# Predictions of a model fitted to DFT for real and hypothetical materials (not first-principles results)

ML-DFT (r2SCAN) run on tetragonal Ag4 Al2 Mn1 Sc1(101) (I4_1/amd) finished: E_surf = 1.30 J/m^2
ML-DFT (r2SCAN) run on orthorhombic Ge3 Sr1(001) (Cmcm) finished: E_surf = 0.56 J/m^2